formula  symmetry  method  remark  estimated band gap [eV]
orthorhombic Cs<sub>2</sub>PdBr<sub>2</sub>Cl<sub>2</sub>  Cmmm, orthorhombic  ML-DFT-HSE06  -  2.9
monoclinic C<sub>14</sub>H<sub>8</sub>S<sub>2</sub>  P2<sub>1</sub>/c, monoclinic  ML-DFT-HSE06  -  3.2
MnV7O17  P21  ML-DFT-HSE06  -  1.5
monoclinic Cu<sub>3</sub>Be<sub>2</sub>O<sub>5</sub>  C2, monoclinic  ML-DFT-HSE06  -  2.7
AuIn23Bi8S48  Pm  ML-HSEsol  -  1.0
orthorhombic Sb(TeO<sub>3</sub>)Cl  Pnma, orthorhombic  ML-DFT-HSE06  -  4.4
hexagonal Ba<sub>2</sub>Sc<sub>3</sub>Si<sub>3</sub>O<sub>12</sub>F  P6<sub>3</sub>/m, hexagonal  ML-DFT-HSE06  -  6.4
rhombohedral Sm<sub>3</sub>ScO<sub>6</sub>  R-3, rhombohedral  ML-DFT-HSE06  4f levels left out  5.9
Ta4MoS10  Cmcm  ML-DFT-HSE06  -  0.0
CsRbSeO3  P-3m1  ML-DFT-HSE06  -  5.7
Ba5Bi6O18  Cmce  ML-DFT-HSE06  -  0.0
monoclinic MgLaTa<sub>2</sub>O<sub>3</sub>N<sub>3</sub>  Pc, monoclinic  ML-DFT-HSE06  -  2.8